# Properties predicted by machine learning for known or invented materials

compound  symmetry  method  result
Zr-terminated SrZrO₃ (101) covered by Sb (0001)  -  ML-r2SCAN+rVV10 with HSE06 band edges  Schottky barrier Φ_n 2.8 eV
Sn₂InSr₈  C2/m, No. 12  ML-r²SCAN  ħω_p 1.5 eV